| Compound | Space group | Case | Functional | Remark | Result |
|---|---|---|---|---|---|
| Ca4InN3 | #194 | neutral indium vacancy, In-rich | ML-DFT-r2SCAN | - | defect formation energy 1.3 eV |
| BaTcO3 | Pm-3m | - | ML-DFT-r2SCAN | - | estimated band gap Eg 1.3 eV |
| Fd-3m ZnGa2O4(110) on P-4m2 InBP2(100) [zincblende (110)] | - | - | ML-r2SCAN+rVV10 | this method failed a lab check | W_sep 1.5 J m⁻² |
| Zr3Nb on amorphous SiO2 | - | - | ML-DFT-r2SCAN | a learned potential made the glass | unrelaxed W_sep 3.1 J m⁻² |
| PbY2S4 | Fd-3m | - | ML-DFT-r2SCAN | - | estimated band gap Eg 2.3 eV |
| Ir2Pt6Ge | C2/m | - | ML-DFT-r2SCAN | - | estimated band gap Eg 0.0 eV |
| Ag(001) on Zr-ended CaZrO3(010) (orthorhombic perovskite structure) | - | - | ML-r2SCAN+rVV10 | this method failed a lab check | W_sep 0.9 J m⁻² |
| VTaTi3O11 | #11 | (001) surface plane | ML-DFT-r2SCAN | - | specific surface energy 0.5 J m⁻² |